All results below come from a machine-learned surrogate that estimates what the named method would give; none is a calculation or measurement. Some random noise has been added.

What does ML-estimated r2SCAN meta-GGA give for the interfacial segregation energy of an interstitial S atom in the interfacial region of ZrOs/Si (100) (remark: an idealized interface)? about -2.05 eV.
According to ML-estimated r2SCAN meta-GGA, the interface segregation energy (referenced to the dopant inside the semiconductor, negative if the best interface site attracts it) for an extra Ni atom between lattice sites at the plane of contact between PtGe and Si (100) (remark: an idealized interface) equals -1.1 eV.
In the case of substitutional In at the Ge (100) face beneath a layer of VB (remark: an idealized interface), the solute segregation energy (energy with the dopant at its preferred interface site less that with it in the semiconductor) from ML-estimated r2SCAN meta-GGA is -0.71 eV.
With the ML-estimated r2SCAN meta-GGA functional, the energy of segregation (dopant at the optimal interface site minus dopant in the semiconductor) for an extra Al atom between lattice sites sitting between the CaGe film and the Si (100) surface (remark: an idealized interface) works out to -1.24 eV.
Evaluating the interfacial segregation energy (energy at the preferred interface site, taking the semiconductor interior as zero) for a single S atom replacing Ge located at the Ge (100)/Sc5Si3 boundary (remark: an idealized interface) with ML-estimated r2SCAN meta-GGA gives -4.2 eV.
System: an extra Pt atom between lattice sites at the junction of Li and Ge (110) (remark: an idealized interface); functional: ML-estimated r2SCAN meta-GGA; dopant segregation energy: about -2.2 eV.
In the ML-estimated r2SCAN meta-GGA description of one Ga atom in place of a host Ge atom at the interface of HfSi2 (C49) on Ge (100) (remark: an idealized interface), the interfacial segregation energy (energy at the preferred interface site, taking the semiconductor interior as zero) is -0.68 eV.
Next is substitutional Sn at the interface that Si (100) forms with CuSe2 (remark: an idealized interface), where ML-estimated r2SCAN meta-GGA puts the segregation energy (best interface site versus semiconductor bulk, negative values favour pile-up) at -0.5 eV.
For the dopant segregation energy of N on the Si sublattice at the SiGe (100) face beneath a layer of amorphous Nb0.9Ti0.1O2.45 (remark: an idealized interface; a learned potential made the glass), ML-estimated r2SCAN meta-GGA yields -3.1 eV.
